Compound  Symmetry  Functional  Heat of formation [eV per atom]
rhombohedral MgSi2P3Se9  R-3  ML-r2SCAN meta-GGA  -0.38
In10Co2Rh3  P-3m1  ML-r2SCAN meta-GGA  -0.21
Ba3Ga5  Cmmm  ML-r2SCAN meta-GGA  -0.48
tetragonal MgZn7Pd5  P4/mbm  ML-r2SCAN meta-GGA  -0.47
trigonal Sm2Ga10CuPt  P3m1  ML-r2SCAN meta-GGA  -0.48
LiCe4S5  I4/m  ML-r2SCAN meta-GGA  -2.24
tetragonal SrLaCo4N4  P4/mmm  ML-r2SCAN meta-GGA  -0.50
tetragonal Rb2Na4Se2S  I4/mmm  ML-HSE06 hybrid DFT  -1.18
orthorhombic Zr6Sc6ZnN10  Pmna  ML-r2SCAN meta-GGA  -1.85
rhombohedral Pu6Co2Ni4Sn3Pt6  R-3m  ML-r2SCAN meta-GGA  -0.66
monoclinic Ru5Si2  C2  ML-r2SCAN meta-GGA  -0.29
TlSbPd3F12  Pmn21  ML-r2SCAN meta-GGA  -1.87